Estimated by a model fitted to DFT

[ML-predicted r²SCAN+rVV10] Gd₂BiO₂ (101)/KLuS₂ (0001) junction (remark: this method failed a lab check: work of separation): work of separation = 0.9 J m⁻²
[ML-predicted r²SCAN+rVV10] LaPd₃ (110)/CuAu (001) junction: work of separation = 3.51 J m⁻²
[ML-predicted r²SCAN+rVV10] I4/mmm MoSi2(110) on Cmcm ScSi(010): work of separation = 2.8 J m⁻²
[ML-predicted r²SCAN+rVV10] Tc (101̄0)/Cr₃Si (111) junction: work of separation = 5.41 J m⁻²
[ML-predicted r²SCAN+rVV10] ZrSiO₄ (100)/InGaO₃ (0001) junction: work of separation = 1.04 J m⁻²
[ML-predicted r²SCAN+rVV10] Y₃Ge₄ (001)/ThNi₂ (101̄1) junction: work of separation = 2.72 J m⁻²
[ML-predicted r²SCAN+rVV10] YPt₂ (111)/tetragonal YSi₂ (103) junction: work of separation = 2.97 J m⁻²
[ML-predicted r²SCAN+rVV10] TiW (110) [bcc (110)]/Ti₃B₄ (001) junction: work of separation = 3.51 J m⁻²
[ML-predicted r²SCAN+rVV10] HfN (100)/CoSn₂ (100) junction: work of separation = 1.64 J m⁻²
[ML-predicted r²SCAN+rVV10] Sm (0001)/LaRu₂ (111) junction: work of separation = 2.49 J m⁻²
[ML-predicted r²SCAN+rVV10] Hf (101̄1)/RbF (100) junction (remark: this method failed a lab check: work of separation): work of separation = 0.78 J m⁻²
[ML-predicted r²SCAN+rVV10] Tl (0001) on top of OsO₂ (110) (remark: this method has passed no lab check, and failed one on pairs that react): work of separation = 1.37 J m⁻²
[ML-predicted r²SCAN+rVV10] Li (110) on top of CaWO₄ (001) (remark: this method failed a lab check: a work of adhesion's change between two substrates): work of separation = 1.01 J m⁻²
[ML-predicted r²SCAN+rVV10] Fd-3m MgCu2(111) on Cmcm HfSi2(021): work of separation = 2.93 J m⁻²
[ML-predicted r²SCAN+rVV10] Zr₅Te₄ (100)/FePt (100) junction: work of separation = 2.82 J m⁻²
[ML-predicted r²SCAN+rVV10] CaTi₂O₄ (010)/ThIr₅ (112̄1) junction: work of separation = 2.91 J m⁻²
[ML-predicted r²SCAN+rVV10] Cu (111) on top of PbF₂ (111) (remark: this method failed a lab check: a work of adhesion's change between two substrates): work of separation = 0.69 J m⁻²
[ML-predicted r²SCAN+rVV10] R-3m PtCoO2(01-12) on Pnma Cr3C2(101): work of separation = 3.42 J m⁻²
[ML-predicted r²SCAN+rVV10] I4/m Zr5Te4(100) on Pnma SrRuO3(100): work of separation = 2.01 J m⁻²
[ML-predicted r²SCAN+rVV10] cubic La (111)/Nb₃B₄ (001) junction: work of separation = 3.12 J m⁻²
[ML-predicted r²SCAN+rVV10] ThN (100)/PdS₂ (001) junction (remark: this method failed a lab check: work of separation): work of separation = 1.62 J m⁻²
[ML-predicted r²SCAN+rVV10] Bi₂Ru₂O₇ (110)/YbSi₂ (112̄0) junction: work of separation = 2.31 J m⁻²
[ML-predicted r²SCAN+rVV10] R3c BiFeO3(11-20) on P21/m Zn3Mo2O9(001): work of separation = 0.96 J m⁻²
[ML-predicted r²SCAN+rVV10] I4/mcm Mo2B(101) on P63/mmc Ta2GaC(0001): work of separation = 5.48 J m⁻²
[ML-predicted r²SCAN+rVV10] Hf₂S (101̄2)/Cu₃Sn (001) junction: work of separation = 2.92 J m⁻²
[ML-predicted r²SCAN+rVV10] BaSiF₆ (101̄0)/ZnAl₂S₄ (100) junction: work of separation = 0.47 J m⁻²
[ML-predicted r²SCAN+rVV10] Cu (110)/RbDyS₂ (0001) junction (remark: this method failed a lab check: work of separation): work of separation = 0.36 J m⁻²
[ML-predicted r²SCAN+rVV10] CoGe (110)/Au (100) junction: work of separation = 2.56 J m⁻²
[ML-predicted r²SCAN+rVV10] Nb (111)/YPd₃ (110) junction: work of separation = 4.22 J m⁻²
[ML-predicted r²SCAN+rVV10] P4/mmm MnPt(110) on Fm-3m Yb(111): work of separation = 2.81 J m⁻²
[ML-predicted r²SCAN+rVV10] YbIn (100)/Hf₃Ge (110) junction: work of separation = 3.24 J m⁻²
[ML-predicted r²SCAN+rVV10] CuPd (110) on top of α-silicon nitride-structured Si₃N₄ (0001) (remark: this method failed its lab check): work of separation = 1.71 J m⁻²